Surrogate-model predictions

| Crystal | Space group | Case | Theory | Result |
|---|---|---|---|---|
| α-Al2O3 | R-3c | Ga_O-La_Al complex | ML-HSE06 | binding energy (Fermi level at the valence band's top) 0.73 eV |
| zinc-blende GaAs | - | substitutional Si on the As site next to In occupying one Ga site | ML-HSE06 | pair binding energy for a Fermi level at the conduction band's bottom -0.04 eV |
| beta-Si3N4 | P63/m | 1NN complex of Zr occupying one Si site with the Mn-on-Si substitution | ML-estimated HSE06 | equilibrium binding energy at mid-gap 0.35 eV |
| h-BN | P63/mmc | Mn on B's site next to a vacancy of B | ML-estimated HSE06 | binding energy (positive if they attract) (between neutral defects) 3.21 eV |
| c-Si | - | vanadium interstitial defect paired with a substitutional bismuth impurity | ML-predicted HSE | pairing energy (Bi_Si⁰ + vanadiumᵢ⁰ ⇌ (Bi_Si–vanadiumᵢ)⁰, energy cost of separating the pair) 0.55 eV |
| α-SnO | P4/nmm | single Zr atom replacing Sn immediately neighbouring the Mg_Sn substitutional defect | surrogate HSE06 | complex binding energy for total charge -2 0.02 eV |
| zinc-blende SiGe | - | Bi on Ge's site next to Li on Ge's site, an ordered alloy | ML-estimated HSE06 | neutral-state association energy 1.6 eV |
| diamond (C) | - | Cr at an interstitial site and the Cd-on-C substitution on neighbouring sites | ML-estimated HSE06 | equilibrium binding energy at mid-gap 4.6 eV |
| tungstenite (WS2) | P63/mmc | W vacancy beside Al substituting for W | estimated HSE06 | binding energy associated with Al_W(-2) + v_W(-1) → Al_W–v_W(-3) 0.41 eV |
| rhombohedral LaAlO3 | - | nearest-neighbor pair of molybdenum at a lanthanum site and calcium in place of one aluminum atom | estimated HSE06 | stabilization energy of the pair in Ca_Al(0) + Mo_La(+3) → Ca_Al–Mo_La(+3) 0.56 eV |
| monoclinic HfO2 | P21/c | nearest-neighbor pair of a Mg atom occupying a Hf site and Br at an O site | estimated HSE06 | pair binding energy for a Fermi level at the host's own trapped hole's level 1.29 eV |
| 3C-SiC | - | Na occupying one Si site adjacent to one Be atom in place of a host Si atom | ML-predicted HSE06 | binding energy when E_F lies at mid-gap 0.66 eV |
| HfZrO4 | Pc | copper in place of one zirconium atom next to a gallium atom occupying a hafnium site, an ordered alloy | ML-predicted HSE06 | fixed-charge binding energy for Cu_Zr(0) + Ga_Hf(0) → Cu_Zr–Ga_Hf(0) 0.96 eV |
| α-GaN | - | complex of interstitial N and substitutional Ba on the Ga site at nearest-neighbour separation | ML-HSE06 | pair binding energy for a Fermi level at the conduction band's bottom -0.26 eV |
| zinc-blende CdTe | F-43m | P atom occupying a Te site paired with a C_i interstitial | ML-estimated HSE06 | binding energy for E_F pinned at the conduction band's bottom 0.67 eV |
| MgO | Fm-3m | extra, interstitial Ni atom beside a B atom occupying a Mg site | estimated HSE06 | charge-conserving binding energy for B_Mg(-2) + Ni_i(0) → B_Mg–Ni_i(-2) 2.22 eV |